Rough figures, taken from calculations and perturbed at random.

Checked the approximate r²SCAN with HSE06 band edges p-type Schottky barrier height for the Ni2Si/InAlAs2(110) interface (remark: this method failed a lab check: a barrier's change between two contacts on one III–V crystal; this method failed a lab check: a barrier's change between two nitrides or other such compounds on Si or Ge) and got about 0.62 eV.
The predicted p-type Schottky barrier height for the Ca/Si(111) interface, using approximate r²SCAN with HSE06 band edges, is 0.67 eV.
Entry for an a-Lu0.6Sr0.4O0.79N0.34/GaN stack (remark: a learned potential made the glass): approximate r²SCAN with hybrid band edges valence band step from Lu0.6Sr0.4O0.79N0.34 to GaN = about -1.0 eV.
We report the approximate r²SCAN with HSE06 band edges p-type Schottky barrier height for the NbCrN/3C-SiC(110) interface (remark: this method failed its lab check) as about 2.12 eV.
At the approximate r²SCAN with HSE06 band edges level, the p-type Schottky barrier height for the GdSi2/Si(001) interface, with Zr segregation (remark: this method failed its lab check; 4f levels left out) is 0.70 eV.
The value we adopt for the approximate r²SCAN with hybrid band edges valence band step from Ga1O1.29N0.14 to 4H-SiC of an a-GaO1.29N0.14/4H-SiC stack (remark: a learned potential made the glass) is 2.0 eV.
Approximate r²SCAN+rVV10 with HSE06 band edges predicts the p-type Schottky barrier height for tetragonal CoPt(001) on TiO2(112) (I41/amd) (remark: this method failed a lab check: a barrier's change between two metals on one substrate) to be about 3.64 eV.
The p-type Schottky barrier height obtained with approximate r²SCAN with HSE06 band edges for the TiTe/β-Ga2O3(100) interface (remark: this method failed its lab check) is 4.59 eV.
Approximate r²SCAN with HSE06 band edges | the RhSb/AlGaAs2(110) interface (remark: this method failed its lab check) | p-type Schottky barrier height | 0.40 eV
Result for V3Ge on ZnO(000-1) (remark: this method failed its lab check), approximate r²SCAN with HSE06 band edges level, p-type Schottky barrier height: 2.80 eV.
When IrO2 on Si(111) (remark: this method failed its lab check) is treated with approximate r²SCAN with HSE06 band edges, the p-type Schottky barrier height is about 0.8 eV.
The value we adopt for the approximate r²SCAN with HSE06 band edges p-type Schottky barrier height of the FeNi3/4H-SiC(000-1) interface (remark: this method failed its lab check) is about 1.72 eV.
Approximate r²SCAN+rVV10 with HSE06 band edges | trigonal Sc2C(0001) on orthorhombic LaAsTe(001) (remark: this method failed a lab check: a barrier's change between two metals on one substrate) | p-type Schottky barrier height | 0.73 eV
The approximate r²SCAN with HSE06 band edges functional places the p-type Schottky barrier height for the YIr2/α-Ga2O3(11-20) interface (remark: this method failed its lab check) at 3.42 eV.
